Predictions of a model fitted to DFT.

formula	symmetry	functional	shear modulus [GPa]
Ca₃MgSnTe₅ (calcium magnesium tin telluride)	Imm2, #44	ML-r2SCAN+rVV10	25
LaY₃Ge (lanthanum yttrium germanide)	Cmcm, #63	ML-DFT (r2SCAN)	29
Nb-Cu-Ag compound Nb₃Cu₄Ag₂	I4/mmm, #139	ML-DFT-LDA	54
ScTa₃Al₃Fe₈Ru₂	Pm, #6	ML-DFT (r2SCAN)	104
SiZrNi₄Sb₂	I4̄m2, #119	ML-DFT (r2SCAN)	50
SnF2	Pnma	ML-r2SCAN+rVV10	13
Ba₅OTe₄	R3̄m, #166	ML-DFT (r2SCAN)	18
Ca₂SnP₂ (calcium tin phosphide)	P4₂/mbc, #135	ML-DFT (r2SCAN)	31
BaNi₂Hf₂O₇ (barium nickel hafnium oxide)	Fmm2, #42	ML-r2SCAN+U	75
Ac(OH)3	P63/m	ML-r2SCAN+U	24
TiAl14	P42/mnm	ML-DFT (r2SCAN)	37
LaIr₂SiSb	P4/nmm, #129	ML-DFT (r2SCAN)	62